Values estimated by a neural network for materials that may not exist (not calculations):

With ML-r2SCAN, we obtain for Ni4Hf3Ge2 [P-62m] a second-order elastic constant C13 of 144 GPa.
With ML-r2SCAN+rVV10, we obtain for WZn2AgTe4 [I-42m] a second-order elastic constant C13 of 43 GPa.
Calculations on Co3Hf2Au [P4/mmm] with ML-r2SCAN yield a second-order elastic constant C13 of 112 GPa.
With ML-r2SCAN, we obtain for Zr6RuSb2 [P-62m] a second-order elastic constant C13 of 86 GPa.
Calculations on Ca3Al2HfO8 [P-3m1] with ML-r2SCAN yield a second-order elastic constant C13 of 66 GPa.
Calculations on Ca4Sb3S [Cmmm] with ML-r2SCAN+rVV10 yield a second-order elastic constant C13 of 29 GPa.
With ML-r2SCAN, we obtain for Ir2Sm3Ge2 [Cmcm] a second-order elastic constant C13 of 83 GPa.
Calculations on HfTePtAl [P4mm] with ML-r2SCAN yield a second-order elastic constant C13 of 27 GPa.
Calculations on ordered Hf0.25Ti0.75Mn2 [P3m1] with ML-r2SCAN yield a second-order elastic constant C13 of 26 GPa.
Calculations on In6Ti26N5 [I4mm] with ML-r2SCAN yield a second-order elastic constant C13 of 88 GPa.
Calculations on Mg4Co3Ni9 [R3] with ML-r2SCAN yield a second-order elastic constant C13 of 84 GPa.
With ML-r2SCAN, we obtain for ordered Ba0.5Ca0.5WO4 [I-4m2] a second-order elastic constant C13 of 43 GPa.
With ML-r2SCAN, we obtain for CoTlBr10S16 [P-4m2] a second-order elastic constant C13 of 7 GPa.
With ML-r2SCAN, we obtain for Co2Mn9SmSi3Ge6 [R-3m] a second-order elastic constant C13 of 44 GPa.
Calculations on TiZn9Si2 [P4/mmm] with ML-r2SCAN yield a second-order elastic constant C13 of 78 GPa.
Calculations on TiTaHf2Ge2 [C2/m] with ML-r2SCAN yield a second-order elastic constant C13 of 80 GPa.